# Surrogate-model predictions for possibly hypothetical materials (not simulated directly)

[ML-r2SCAN] PaGeSe (I4/mmm): unscreened plasma energy of free electrons = 3.2 eV
[ML-r2SCAN] Sc-Pt-Ga compound Sc2Pt3Ga5 (Ibam): unscreened plasma energy of free electrons = 2.8 eV
[ML-r2SCAN] Y3Cu (Cmmm): unscreened plasma energy of free electrons = 2.5 eV
[ML-r2SCAN] Y6Hf2Al3Zn2Cu9 (Pmm2): unscreened plasma energy of free electrons = 3.1 eV
[ML-r2SCAN] Hf5Sn3O (hafnium tin oxide) (P63/mcm): unscreened plasma energy of free electrons = 2.9 eV
[ML-r2SCAN] Y2Ga9Ge (yttrium gallium germanide) (P4/mmm): unscreened plasma energy of free electrons = 6.1 eV
[ML-r2SCAN] Ca6Mg2Ge (calcium magnesium germanide) (P-62m): unscreened plasma energy of free electrons = 2.7 eV
[ML-r2SCAN] BaCaLaMgSi4Au4 (Imm2): unscreened plasma energy of free electrons = 3.3 eV
[ML-r2SCAN] YMg5Cu17Sn2Au2 (Immm): unscreened plasma energy of free electrons = 4.8 eV
[ML-r2SCAN] La-Pd-Au-Zn compound La2Pd3AuZn4 (P-4m2): unscreened plasma energy of free electrons = 4.6 eV
[ML-r2SCAN+rVV10] Sc2Ni2TeP2Se2 (Cm): unscreened plasma energy of free electrons = 2.6 eV
[ML-r2SCAN] Nb-Mn-Co-Ga compound NbMnCoGa (Pmmm): unscreened plasma energy of free electrons = 2.9 eV
[ML-r2SCAN] Y8Ge5As (I-4): unscreened plasma energy of free electrons = 1.6 eV
[ML-r2SCAN+rVV10] NdY4As5 (neodymium yttrium arsenide) (C2/m): unscreened plasma energy of free electrons = 1.7 eV
[ML-r2SCAN] Ti-Nb-Ag-Ir compound TiNbAgIr (I-4m2): unscreened plasma energy of free electrons = 3.8 eV
[ML-r2SCAN] Mg12ZnSi3N4 (Cm): unscreened plasma energy of free electrons = 2.5 eV